{"compound": "MgTiCl6", "space_group": "P-31m", "method": "ML-r2SCAN+rVV10", "predicted bandgap [eV]": 2.29}
{"compound": "CaAl6Fe3SiO15", "space_group": "P21/c", "system": "neutral O vacancy, O-rich", "method": "ML-r2SCAN+rVV10", "energy of formation [eV]": 5.99}
{"compound": "two-layer LaBr2", "method": "ML-r2SCAN+rVV10", "remark": "this method failed a lab check", "W_sep [J/m2]": 0.201}
{"compound": "AlCa6N5", "space_group": "P63/mcm", "system": "aluminum-site vacancy, growth conditions most conducive to defect formation", "method": "ML-r2SCAN with HSE06 band edges", "remark": "further charges may be stable", "formation energy (E_F = E_g/2) [eV]": 2.47}
{"compound": "InMg7MoSb16Sn7", "space_group": "P1", "method": "ML-PBEsol with spin–orbit coupling", "ρ(300 K) [micro-ohm cm]": 116}
{"compound": "GaSb (100)/CaSn3 interface", "method": "ML-r²SCAN", "specific interfacial energy [J/m2]": -0.09}
{"compound": "K4PbO3(O2)", "space_group": "P-1", "system": "(010) surface", "method": "ML-r²SCAN", "ionisation energy [eV]": 3.41}
{"compound": "a-Sb-Ge-S-Te (21 at.% Ge, 10 at.% S and 6 at.% Te, balance Sb)", "method": "ML-r2SCAN+rVV10", "remark": "a learned potential made the glass", "density [g/cm³]": 5.66}
{"compound": "Mg2NbO6Sc", "space_group": "P21/c", "method": "ML-r²SCAN", "remark": "without LO-TO splitting", "highest Γ-point phonon frequency [cm^-1]": 797}
{"compound": "Cu2ZnTiTe3S", "space_group": "Cm", "system": "Cu vacancy, in the growth that favours it most", "method": "ML-r2SCAN with HSE06 band edges", "remark": "further charges may be stable", "formation energy (E_F = E_g/2) [eV]": 0.03}
{"compound": "NaAg2YBr6", "space_group": "R3", "method": "ML-r2SCAN+rVV10", "m_e* [m_e]": 0.35}
{"compound": "AlGaAs (25% Al)/InAlAs (25% In) on a (110) Ge0.90625Sn0.09375 substrate", "method": "ML-HSE06 with spin–orbit coupling", "remark": "this method failed a lab check", "CBO (In0.25Al0.75As − Al0.25Ga0.75As) [eV]": 0.23}
{"compound": "Pr2GeTe", "space_group": "R-3m", "method": "ML-r2SCAN+rVV10", "shear elastic modulus [GPa]": 37.1}
{"compound": "amorphous Fe87Ti13 oxide", "method": "ML-r2SCAN+rVV10", "remark": "a learned potential made the glass", "E [GPa]": 106}
{"compound": "Fm-3m Pt(111) on I4/mmm MoSi2(001)", "method": "ML-r2SCAN+rVV10", "remark": "this method failed a lab check", "ideal work of separation [J/m2]": 4.81}
{"compound": "crystalline Ta3HfC4/a-HfO2 gate stack, interfacial oxygen 4.5 nm⁻²", "method": "ML-r²SCAN", "remark": "a learned potential made the glass; this method failed a lab check", "gate electrode EWF [eV]": 3.83}
{"compound": "ordered Sr0.25Ca0.75Al0.5Ga1.5Te4", "space_group": "Pbcn", "method": "ML-r²SCAN", "shear elastic modulus [GPa]": 15.8}
{"compound": "Ca8Bi3Sb3", "space_group": "C2", "system": "Bi and Ca on each other's sites, charge: 0", "method": "ML-r2SCAN+rVV10", "total energy change on exchanging the positions of two nearby atoms [eV]": 2.93}
{"compound": "Pd3Sn2S2", "space_group": "R-3m", "system": "(0001) surface", "method": "an ML model of the study of adsorption in HSE06+D4 (starting from r2SCAN's structures)", "CO adsorption energy (HSE06+D4) [eV]": -0.52}
{"compound": "ordered Ge0.1Si0.9(113) surface", "space_group": "P-4", "method": "ML-r²SCAN", "specific surface energy [J/m2]": 1.61}
{"compound": "Ba2O6RuTe(100) surface", "space_group": "Fm-3m", "method": "ML-r2SCAN+rVV10", "ionisation energy [eV]": 2.69}
{"compound": "BLi2O3Rb", "space_group": "Pnma", "system": "300 K", "method": "ML-r²SCAN", "monoisotopic lattice thermal conductivity [W/m·K]": 1.50}
{"compound": "SiRh3", "space_group": "Pm-3m", "system": "(111) surface", "method": "ML-r²SCAN", "electron work function [eV]": 4.93}
{"compound": "CaIn4LiZn3(113) surface", "space_group": "P4/mmm", "method": "ML-PBEsol", "electron work function [eV]": 3.83}